{"formula": "SrNi13O18", "sg": "P1", "xc": "ML-HSE06", "estimated band gap Eg [eV]": 1.36}
{"formula": "CaTa2N4", "sg": "P-1", "xc": "ML-DD-r2SCANH with spin-orbit coupling", "estimated band gap Eg [eV]": 2.38}
{"formula": "Sr2MgSe3", "sg": "Immm", "xc": "ML-HSE06", "estimated band gap Eg [eV]": 2.85}
{"formula": "Hg16Cd15AuN16Se16", "sg": "P1", "xc": "ML-HSE06", "estimated band gap Eg [eV]": 0.07}
{"formula": "HfNi2Sn2", "sg": "P4/nmm", "xc": "ML-HSE06", "estimated band gap Eg [eV]": 0.00}
{"formula": "Y2Mg3P4", "sg": "P-6m2", "xc": "ML-HSE06", "estimated band gap Eg [eV]": 0.70}
{"formula": "Ca3MgAl2Ag2O8", "sg": "C2/c", "xc": "ML-HSE06", "estimated band gap Eg [eV]": 3.30}
{"formula": "Sr2MgH6", "sg": "R-3m", "xc": "ML-HSE06", "estimated band gap Eg [eV]": 3.56}